{"formula": "TiPd3Al2", "sg": "P4/mmm", "xc": "ML-r2SCAN meta-GGA", "unscreened plasma frequency [eV]": 5.22}
{"formula": "tetragonal intermetallic MnCo₄Sn₃", "sg": "P4/mmm, tetragonal", "xc": "ML-r2SCAN meta-GGA", "unscreened plasma frequency [eV]": 3.96}
{"formula": "monoclinic intermetallic Ta₆NbRu₂", "sg": "C2/m, monoclinic", "xc": "ML-r2SCAN meta-GGA", "unscreened plasma frequency [eV]": 4.78}
{"formula": "orthorhombic intermetallic MnNi₅Pt₂", "sg": "Pbam, orthorhombic", "xc": "ML-r2SCAN meta-GGA", "unscreened plasma frequency [eV]": 5.06}
{"formula": "Zr3Co4P4", "sg": "Immm", "xc": "ML-r2SCAN meta-GGA", "unscreened plasma frequency [eV]": 2.05}
{"formula": "trigonal calcium lanthanum copper arsenide CaLaCu₂As₂", "sg": "P-3m1, trigonal", "xc": "ML-r2SCAN meta-GGA", "unscreened plasma frequency [eV]": 2.59}
{"formula": "cubic lanthanum osmium phosphide LaOs₄P₁₂", "sg": "Im-3, cubic", "xc": "ML-r2SCAN meta-GGA", "unscreened plasma frequency [eV]": 1.73}
{"formula": "Gd2AgZnIr2O2", "sg": "P-4m2", "xc": "ML-r2SCAN meta-GGA", "unscreened plasma frequency [eV]": 3.61}